Estimated by a model fitted to DFT

R-3 Ba2BiSbO6(0001)/P-3m1 La2O3(0001) interface
functional: surrogate r2SCAN+rVV10
W_sep: 0.68 J m-2

R3m InSe(0001)/F-43m SiC(111)A interface
functional: surrogate r2SCAN+rVV10
W_sep: 0.6 J m-2

I-42m Zr3GeO8(001) on Fm-3m TbN(100)
functional: surrogate r2SCAN+rVV10
W_sep: 1.78 J m-2

Cmcm CaAg(001)/P63/mmc ScTe(10-13) interface
functional: surrogate r2SCAN+rVV10
W_sep: 1.45 J m-2

Pm-3m LiTl(100) on Pbcn W2C(111)
functional: surrogate r2SCAN+rVV10
W_sep: 2.64 J m-2

Pm-3m ZrIr3(110) on Fm-3m K2SiF6(110)
functional: surrogate r2SCAN+rVV10
remark: this method failed a lab check: work of separation
W_sep: 0.6 J m-2

P41212 TeO2(110) on Cmcm AgCuS(001)
functional: surrogate r2SCAN+rVV10
W_sep: 0.8 J m-2

P4/mbm Nb3Si2(110)/Fm-3m CaF2(111) interface
functional: surrogate r2SCAN+rVV10
remark: this method failed a lab check: work of separation
W_sep: 0.77 J m-2

Pm-3m TiIr3(100)/Pm-3m TmTl(111) interface
functional: surrogate r2SCAN+rVV10
W_sep: 3.65 J m-2

F-43m NiMnSb(100)/I-4 Ni3P(110) interface
functional: surrogate r2SCAN+rVV10
W_sep: 3.01 J m-2

Fm-3m Cu(111) on R-3m KSmS2(10-11)
functional: surrogate r2SCAN+rVV10
remark: this method failed a lab check: work of separation
W_sep: 0.76 J m-2

P-3m1 MgO2H2(0001)/Pnma MoO3(100) interface
functional: surrogate r2SCAN+rVV10
W_sep: 0.43 J m-2

Fm-3m TiN(100)/P4/nmm InBi(001) interface
functional: surrogate r2SCAN+rVV10
W_sep: 0.69 J m-2

Pm-3m NdCd(100)/Pm-3m HoHg(110) interface
functional: surrogate r2SCAN+rVV10
W_sep: 2.25 J m-2

Fm-3m BaO(100)/Pnma NdRhO3(001) interface
functional: surrogate r2SCAN+rVV10
W_sep: 1.15 J m-2

F-43m GaAs(100) on Fm-3m Rb2O(111)
functional: surrogate r2SCAN+rVV10
W_sep: 0.51 J m-2